1. amorphous 86SnO2–14SiO2 (mol%): ML-r2SCAN+rVV10 (remark: a learned potential made the glass) Young's modulus 114 GPa
2. I4/mmm NbGa3(001) on F-43m GaP(110), fit 3: ML-r2SCAN+rVV10 (remark: this method failed a lab check) work of separation 1.55 J/m²
3. BeO (#136), point defect Li(i): ML-r2SCAN with HSE06 band edges (remark: further charges may be stable) transition level above valence band (+1/0) 8.12 eV
4. Li6CuAgS16 (#194): ML-HSEsol formation energy -0.50 eV per atom
5. Rb2Te3 (#36), point defect Vac(Rb): ML-r2SCAN+rVV10 with HSE06 band edges (remark: further charges may be stable) transition level above valence band (0/-1) 0.39 eV
6. Cu12SbAs3 (10-11) (#161): ML-r2SCAN surface energy 0.83 J/m²
7. amorphous 68SiO2–21MgO–11CaO (mol%): ML-r2SCAN+rVV10 (remark: a learned potential made the glass) density 2.56 g/cm³
8. CaY5Ag4Rh (#12): ML-r2SCAN plasma frequency 3.16 eV
9. CsFeTe2 (I-4m2), Te and Cs on each other's sites, charge: 0: ML-r2SCAN energy to exchange two nearby atoms 3.41 eV
10. Co10Si (112) (#12): ML-r2SCAN surface energy 2.27 J/m²
11. Co3Ge4O10Cl2 (#2): ML-r2SCAN+U+rVV10 formation energy -1.61 eV per atom
12. amorphous Hf83Zr17 oxynitride with 7% N: ML-r2SCAN with HSE06's shift (remark: a learned potential made the glass; this method failed a lab check) predicted Tauc gap 4.40 eV
13. Ca3Pt2Pb9 (#71): ML-r2SCAN bulk modulus 48.6 GPa
14. NiSi on top of AlGaN2(10-10): ML-r2SCAN with HSE06 band edges (remark: this method failed a lab check) electron barrier 1.60 eV
15. K4Ti3MnCl9F6 (Im-3m): ML-HSE06 predicted band gap 2.32 eV
16. Sr4AgIn (P21/m): ML-r2SCAN shear modulus 9.5 GPa